| Crystal | Symmetry | Functional | K_0 [GPa] |
|---|---|---|---|
| PbTi2O5 | Cmmm | ML-DFT-r2SCAN | 131 |
| tetragonal ScIr₄Rh₃ | P4/mmm, no. 123 | ML-DFT-r2SCAN | 291 |